crystal  case  functional  remark  result
bcc Mo  dilute limit of Sn doping  ML-DFT-r2SCAN  -  enthalpy of solution from the pure element 0.58 eV
crystalline Ta₃AgC₄/HfSiO₄, with 2 interfacial O atoms per nm²  -  ML-DFT-r2SCAN  a learned potential made the glass  unrelaxed work of separation 1.86 J/m²